Chlorine replacing oxygen in monoclinic TiBa<sub>2</sub>O<sub>4</sub> was studied in ML-HSE06 (remark: further charges may be stable), where its transition level ε(+1/0) measured from the VBM equals 4.3 eV.
Within ML-r2SCAN and r2SCAN+rVV10, Mg2AsI (space group R-3m) is found to have an ε<sub>∞</sub> of 6.4.
Within ML-r2SCAN+rVV10, cubic CoCr<sub>2</sub>O<sub>4</sub>(111) on top of SiO<sub>2</sub>(110) [I-42d] (remark: this method failed a lab check) is found to have an interfacial work of separation of 2.2 J/m^2.
1L-WS<sub>2</sub> with an a-Sc<sub>0.6</sub>Zr<sub>0.4</sub>O<sub>1.7</sub> overlayer was studied in ML-r2SCAN with hybrid band edges (remark: a learned potential made the glass; this method failed a lab check), where its barrier height for electrons going from WS<sub>2</sub> to Sc<sub>0.6</sub>Zr<sub>0.4</sub>O<sub>1.7</sub> equals 2.0 eV.